Calculated results with some random noise added

* HfZrO4, interstitial Si atom [+4], ordered ferroelectric: approximate r2SCAN kinetic barrier to long-range diffusion (along [1 0 0]) 1.65 eV
* Ni [Fm-3m], Ni-site Ag with an adjacent Ni vacancy, fcc: approximate r2SCAN energy barrier for diffusion (excluding formation) (in all three dimensions) 1.6 eV
* LiTaO3, Co(i) [+1], rhombohedral, unpaired electrons: 2: approximate r2SCAN energy barrier for diffusion (excluding formation) (within the (0 0 1) plane) 1.07 eV
* bixbyite diindium trioxide, interstitial vanadium diffusion, q = +3, unpaired electrons: 2: approximate r²SCAN E$_{mig}$ for 3D diffusion 2.03 eV
* GeO2, Be in interstitial configuration in charge state +2, α-quartz: approximate r2SCAN migration barrier (along [0 0 1]) 0.34 eV
* zinc-blende GaP, B_int^-1: approximate HSE06 migration barrier (in all three dimensions) 1.31 eV
* AlN [P63mc], W migration by the interstitial mechanism, wurtzite, charge +2, unpaired electrons: 2: approximate r2SCAN migration energy (within the (0 0 1) plane) 1.69 eV
* SnO2 [P42/mnm], interstitial Hf diffusion, rutile, charge +4: approximate r2SCAN migration barrier (along [0 0 1]) 1 eV
* NiSi [Pnma], migration of interstitial nitrogen, orthorhombic: approximate r2SCAN migration enthalpy (along [1 0 0]) 0.42 eV
* BN [F-43m], Al interstitial in the +3 charge state, zinc-blende: approximate r2SCAN long-range migration barrier (in all three dimensions) 2.79 eV
* AlAs [F-43m], boron migration by the interstitial mechanism, zinc-blende, charge +1: approximate HSE06 migration energy (in all three dimensions) 0.59 eV
* WSe2, interstitial He atom [0], bulk 2H: approximate r2SCAN kinetic barrier to long-range diffusion (within the (0 0 1) plane) 0.89 eV
* zircon, ZrSiO4, Li interstitial in charge state +1: approximate r2SCAN migration barrier (along [0 0 1]) 0.17 eV
* orthorhombic Si2N2O, Ta on interstitial sites in charge state +2, unpaired electrons: 3: approximate HSE06 migration barrier (along [0 0 1]) 1.06 eV
* YF3 [Pnma], O migration by the interstitial mechanism, orthorhombic, charge -2: approximate HSE06 migration barrier (within the (1 0 0) plane) 0.58 eV
* InGaAs2 [P-4m2], Cl migration by the interstitial mechanism, ordered zinc-blende, charge +1: approximate r2SCAN kinetic barrier to long-range diffusion (within the (0 0 1) plane) 1.34 eV
* SiC [F-43m], vacancy-mediated selenium diffusion, 3C, on Si's site, paired with a vacancy of Si, charge +1, unpaired electrons: 1: approximate r2SCAN migration barrier (in all three dimensions) 5.98 eV
* Si [Fd-3m], Co atom at an interstitial site in charge state 0, diamond-cubic, unpaired electrons: 1: approximate r2SCAN migration barrier (in all three dimensions) 0.29 eV
* zinc-blende BAs, P on the As site paired with a As vacancy carrying total charge -1, unpaired electrons: 2: approximate HSE06 (remark: In r2SCAN the search met a form with two or more host atoms on other elements' sites, 4.1 eV under the path's top) kinetic barrier to long-range diffusion (in all three dimensions) 6.58 eV
* Nb [Im-3m], Co(Nb) diffusing via V(Nb), bcc: approximate r2SCAN migration barrier (in all three dimensions) 1.3 eV
* C [Fd-3m], Ti migration by the interstitial mechanism, diamond-cubic, charge 0: approximate r2SCAN migration barrier (in all three dimensions) 1.2 eV
* hafnon, HfSiO4, +2 state of mobile interstitial Cu, unpaired electrons: 1: approximate r2SCAN energy barrier for diffusion (excluding formation) (along [0 0 1]) 0.31 eV
* GaN [P63mc], Ge_i(+4), wurtzite: approximate HSE06 (remark: In r2SCAN a form with the displaced host atom further from the guest, or the host further rearranged, lies up to 0.5 eV below the lowest compact form) kinetic barrier to long-range diffusion (within the (0 0 1) plane) 1.66 eV
* TiN [Fm-3m], manganese migration by the vacancy mechanism, rock-salt, on Ti's site, paired with a vacancy of Ti: approximate r2SCAN migration enthalpy (in all three dimensions) 3.53 eV
* Al [Fm-3m], interstitial O atoms, fcc: approximate r2SCAN migration energy (in all three dimensions) 1.58 eV
* ZnSe [F-43m], Mg_i, q = +2, zinc-blende: approximate HSE06 rate-limiting migration barrier (in all three dimensions) 0.89 eV
* TiSi2, Ga_Ti-V_Ti pair, C54: approximate r2SCAN diffusion barrier (along [1 0 -1]) 3.55 eV
* bixbyite Y2O3, In in interstitial configuration, q = +1: approximate HSE06 activation energy for migration (in all three dimensions) 1.11 eV
* bixbyite Sc2O3, mobile interstitial Ru in charge state +1, unpaired electrons: 1: approximate r2SCAN migration barrier (in all three dimensions) 2.31 eV
* BeO [P63mc], diffusing Co interstitials, q = 0, wurtzite, unpaired electrons: 1: approximate r2SCAN activation energy for migration (within the (0 0 1) plane) 0.84 eV
* CdTe [F-43m], Br migration by the interstitial mechanism, zinc-blende, charge -1: approximate r2SCAN migration energy (in all three dimensions) 0.68 eV
* ZnTe, -2 state of Be_Zn bound to a nearest-neighbour Zn vacancy, zinc-blende: approximate r2SCAN migration barrier (in all three dimensions) 1.2 eV